Surrogate-model predictions for known or invented materials (not first-principles results)

crystal; symmetry; case; theory; result
Ca2PdAlO5; Ima2; at 300 K; ML-r2SCAN meta-GGA; κ_lat without phonon-isotope scattering 4 W/(m K)
MgCd₂As₂; P-3m1; -; ML-r²SCAN+rVV10; average lattice thermal conductivity κ_L at room temperature without isotope scattering (Boltzmann transport equation, r2SCAN) 1.2 W/(m K)
Ba₂LaAuO₁₁; Cmcm; temperature: 300; ML-r2SCAN meta-GGA; average lattice thermal conductivity κ_L at room temperature without isotope scattering (Boltzmann transport equation, r2SCAN) 2.1 W/(m K)
Cd(OCN)₂; P-3m1; temp. 300 K; ML-r²SCAN+U; κ_lat without phonon-isotope scattering 2.2 W/(m K)
Mg₂Ti₃In₅Si₂N₁₃; C2/c; temperature: 300; ML-r²SCAN+rVV10; average lattice thermal conductivity κ_L at room temperature without isotope scattering (Boltzmann transport equation, r2SCAN) 8 W/(m K)
Zn₂SiSe₄; I-4; temp. 300 K; ML-r²SCAN+rVV10; κ_lat without phonon-isotope scattering 8 W/(m K)
Ti₂Ni₂AlBi; I-42d; temp. 300 K; ML-r2SCAN meta-GGA; κ_lat without phonon-isotope scattering 10 W/(m K)
KSb(AsO₄)₂; Ima2; temp. 300 K; ML-r2SCAN meta-GGA; κ_lat without phonon-isotope scattering 1.5 W/(m K)
Mg₂PbSe₄; I-42m; temp. 300 K; ML-r²SCAN+rVV10; κ_lat without phonon-isotope scattering 3 W/(m K)
HgCdS₂; P-6m2; -; ML-r²SCAN+rVV10; average lattice thermal conductivity κ_L at room temperature without isotope scattering (Boltzmann transport equation, r2SCAN) 1.8 W/(m K)
AgCuSnO₄; C2/m; temp. 300 K; ML-r2SCAN meta-GGA; κ_lat without phonon-isotope scattering 5 W/(m K)
Cd₆Te₃P₄W₂Se₁₇; I-42d; temperature: 300; ML-r2SCAN meta-GGA; average lattice thermal conductivity κ_L at room temperature without isotope scattering (Boltzmann transport equation, r2SCAN) 0.6 W/(m K)
LiHoSe₂; R-3m; -; ML-r²SCAN+rVV10; average lattice thermal conductivity κ_L at room temperature without isotope scattering (Boltzmann transport equation, r2SCAN) 2.7 W/(m K)
K₂Sc₂HfSe₆; C2/m; temp. 300 K; ML-r²SCAN+rVV10; κ_lat without phonon-isotope scattering 2.4 W/(m K)
Sr2MgO4; P4122; at 300 K; ML-r²SCAN+U; κ_lat without phonon-isotope scattering 3 W/(m K)
Be₅Te₄Se; R3m; temp. 300 K; ML-r²SCAN+rVV10; κ_lat without phonon-isotope scattering 68 W/(m K)
AlCrSe₃; Cmc2₁; temp. 300 K; ML-r²SCAN+rVV10; κ_lat without phonon-isotope scattering 13 W/(m K)
Cs₃AgH₉RhPb; P-4m2; -; ML-r2SCAN meta-GGA; average lattice thermal conductivity κ_L at room temperature without isotope scattering (Boltzmann transport equation, r2SCAN) 0.9 W/(m K)
ZnBe₃Se₄; P6₃mc; temperature: 300; ML-r2SCAN meta-GGA; average lattice thermal conductivity κ_L at room temperature without isotope scattering (Boltzmann transport equation, r2SCAN) 29 W/(m K)
Ca₄ErO(BO₃)₃; P1; temp. 300 K; ML-r2SCAN meta-GGA; κ_lat without phonon-isotope scattering 1.5 W/(m K)
SbO(AsO₄); Pnma; temp. 300 K; ML-r2SCAN meta-GGA; κ_lat without phonon-isotope scattering 5 W/(m K)
MgCoTeO6; P-31c; at 300 K; ML-r²SCAN+U; κ_lat without phonon-isotope scattering 10 W/(m K)
BeSiAsP; Cc; at 300 K; ML-r2SCAN meta-GGA; κ_lat without phonon-isotope scattering 84 W/(m K)
CsWO₃F; P-6; temp. 300 K; ML-r2SCAN meta-GGA; κ_lat without phonon-isotope scattering 1.5 W/(m K)